{"compound": "Mg2H2S2BrCl", "space_group": "Pccn, no. 56", "method": "ML-HSE06", "predicted E_gap [eV]": 4.86}
{"compound": "(11-24)-oriented KAuS surface", "space_group": "P63/mmc, no. 194", "method": "ML-r2SCAN+rVV10", "ionization potential [eV]": 3.98}
{"compound": "solid solution of rhodium in tantalum at a temperature of 550 K", "method": "ML-r2SCAN", "grain boundary segregation free energy [eV]": -0.61}
{"compound": "CaMn4In8", "space_group": "I4/mmm, no. 139", "method": "ML-r2SCAN", "intraband plasma frequency [eV]": 3.26}
{"compound": "Ca4SSe3", "space_group": "P2/c, no. 13", "method": "ML-r2SCAN+rVV10", "enthalpy of formation [eV atom⁻¹]": -2.36}
{"compound": "ZnO/Al0.4375Ga0.5625N heterojunction grown on GaN(0001)", "method": "ML-HSE06 with spin–orbit coupling", "remark": "this method failed a lab check", "band offset CBM(Al0.4375Ga0.5625N) − CBM(ZnO) [eV]": 0.89}
{"compound": "Ba2FeTeO6", "space_group": "P-1, no. 2", "system": "neutral vacant O site, O-rich", "method": "ML-r2SCAN", "formation energy E_f [eV]": 2.97}
{"compound": "37Ta2O5-39.7SiO2-23.3HfO2 glass (mol%)", "method": "ML-r2SCAN with HSE06's shift", "remark": "a learned potential made the glass; this method failed a lab check", "predicted optical band gap Eg from the Tauc plot [eV]": 4.96}
{"compound": "AlSc on top of ZrO2", "method": "ML-r2SCAN", "remark": "a learned potential made the glass; this method failed a lab check", "WF_eff [eV]": 3.64}
{"compound": "Ti3Ga7GeN7", "space_group": "P3m1, no. 156", "method": "ML-r2SCAN", "enthalpy of formation [eV atom⁻¹]": -0.84}
{"compound": "Fd-3m TiW(100) [bcc (100)]/Pnma BaCu2S2(101) contact", "method": "ML-r2SCAN+rVV10 with HSE06 band edges", "remark": "this method failed a lab check", "n-type barrier height [eV]": 0.80}
{"compound": "(010)-oriented Ca4S3Cl surface", "space_group": "Cmmm, no. 65", "method": "ML-r2SCAN", "surface energy σ [J/m^2]": 0.46}